# ML estimates for possibly hypothetical materials

Crystal; Space group; Method; Index of refraction at 589 nm
YMgO2F; P21/m; ML-r2SCAN shifted to the HSE06 gap; 1.71
diyttrium trichloride (Y2Cl3); C2/m; ML-r2SCAN+rVV10 shifted to the HSE06 gap; 2.89
CaNi3O7; Pc; ML-r2SCAN+U shifted to the HSE06 gap; 2.96
Ca3BeS4; I-42m; ML-r2SCAN+rVV10 shifted to the HSE06 gap; 2.11
Tl2FeCr2O8; R-3m; ML-r2SCAN shifted to the HSE06 gap; 2.52
Ge2Au2NpS5; C2/m; ML-r2SCAN shifted to the HSE06 gap; 3.45
Sr9Ca2BeIr3O18; P1; ML-r2SCAN shifted to the HSE06 gap; 1.86
TKPP (K4P2O7); P63/mmc; ML-r2SCAN shifted to the HSE06 gap; 1.51